Estimates, from a fitted model

For each compound: ML-estimated volume per atom [Å³]; ML-estimated Debye temperature [K]; ML-estimated melting point [kelvin]
CrCl is 19.60 234 955
K3FeP2O8 is 14.02 419 1208
Sr5Si2As6 is 27.8 264 1593
K0.1Rb1.9NbAgS4 is 29.5 167 1033
Ca3La6B2Br3 is 30.0 208 1288
CsSmHg0.1Mn0.9S3 is 28.2 204 1507
MgScH4O2F5 is 10.27 458 710
Pd3HoCO3F7 is 13.80 246 922
intermetallic Sc3Zn4Sn4 (Immm, No. 71) is 20.3 312 1213
molybdenum chromium oxide (MoCrO6) is 14.48 276 661
HfH6NOF5 (P21/c) is 9.17 312 521
LuW4S5N4 is 15.22 338 1821
intermetallic SrAl (Fd-3m, No. 227) is 31.2 277 1148
ScPH5C5OCl is 13.33 270 605
BeH2CuTeO3 is 11.77 322 877
N6H5HoO8 (P-1) is 10.66 287 498